Estimates, from a fitted model

Columns: ML-estimated optical dielectric constant; ML-estimated maximum zone-centre phonon frequency [cm⁻¹]
MnP2O7 (P21), 3.5 1200
BiEr2O12P3, 3.3 1100
YbCu2O5, 8 670
SbI5, 7.2 190
GaNO4, 2.5 1500
TeI2, 9 170
BaAg2PtS4, 6.9 360
Ni2PbF8, 2.5 570
Y2Te3, 9 180
Cs6NdCl9, 2.5 210
SbP (R3m), 28 290
Bi3O20Sb4Ta3Zn2, 5.4 850
Tl2Se3 (P-421c), 10 220
Fe2Mo3S8, 14 450
PdBr, 7.5 240
K2AuBrCl4, 4.0 320
Y0.95In0.05NbO4, 4.5 820
Pb3MnNb2O9 (Pm-3m), 6.1 760
Si3PtO8, 3.2 1100
Pb1.83Mg0.21Nb1.79O6.39, 5.7 870
K5TlO4, 3.1 450
In0.5Al1.5O3, 3.2 830
Sr2Mg2Co12O22, 5.7 720
Ba2Ca2In12O22, 4.1 680